Properties predicted by machine learning for materials that may not exist (not calculations)

- Ti₂₄N₃₁ [Cmmm]: ML-r2SCAN meta-GGA estimated band gap Eg 0.00 eV
- ZnMn₂Sc₆ [Immm]: ML-r2SCAN meta-GGA estimated band gap Eg 0.00 eV
- Zn₂₃Zr₆As [Cm]: ML-r2SCAN meta-GGA estimated band gap Eg 0.00 eV
- Rh₂Ir₂Ga₆YCa [Cmcm]: ML-DFT (PBEsol) estimated band gap Eg 0.00 eV
- Ti2Zn3Cu5Ni3Bi8 [Cm]: ML-r²SCAN+rVV10 estimated band gap Eg 0.00 eV
- Ir₆RhNi [P4/mmm]: ML-r2SCAN meta-GGA estimated band gap Eg 0.00 eV
- Ni₂Ce₄Li₂Te₁₁ [Amm2]: ML-r²SCAN+rVV10 estimated band gap Eg 0.00 eV
- AcInGe₃ [Cmcm]: ML-r2SCAN meta-GGA estimated band gap Eg 0.00 eV
- Rb2LaCrFeCl10 [C2]: ML-r²SCAN+U+rVV10 estimated band gap Eg 2.31 eV
- Sc₂HfSr₄As₂S₂O₄ [P1̄]: ML-r2SCAN meta-GGA estimated band gap Eg 0.98 eV
- Zn₂Hf₂CsP₄IO₁₉ [P2₁/c]: ML-r²SCAN+rVV10 estimated band gap Eg 3.26 eV
- Ta₄Ti₃Te₁₆Mo [P3m1]: ML-r²SCAN+rVV10 estimated band gap Eg 0.00 eV
- Zn₄CuRhLa₂ [Amm2]: ML-r2SCAN meta-GGA estimated band gap Eg 0.00 eV
- W₇Cr₁₄VTa₂Se₂₁S₃ [P3m1]: ML-r2SCAN meta-GGA estimated band gap Eg 0.00 eV
- Ru₂K₃LiO₉ [Cmcm]: ML-r2SCAN meta-GGA estimated band gap Eg 0.03 eV
- Rh₅Y₄Sr [P4/mmm]: ML-r2SCAN meta-GGA estimated band gap Eg 0.00 eV
- Zr₃InC₃N [R3m]: ML-r2SCAN meta-GGA estimated band gap Eg 0.00 eV
- K2AcScTe4 [P2/m]: ML-r²SCAN+rVV10 estimated band gap Eg 1.48 eV
- Tl₂Te₅ [P2₁2₁2₁]: ML-r²SCAN+rVV10 estimated band gap Eg 0.61 eV
- Al2GeTe [Pmc21]: ML-r²SCAN+rVV10 estimated band gap Eg 1.10 eV
- Y3Mg3PdCuAu [P-6]: ML-r2SCAN meta-GGA estimated band gap Eg 0.00 eV
- BeMgCu₃O₅ [Cm]: ML-r²SCAN+U estimated band gap Eg 1.18 eV
- Fe₁₁Mg₃GeO₂₂ [P2₁/c]: ML-r²SCAN+U estimated band gap Eg 0.66 eV
- Pd₃RaP₂ [C2/m]: ML-r2SCAN meta-GGA estimated band gap Eg 0.00 eV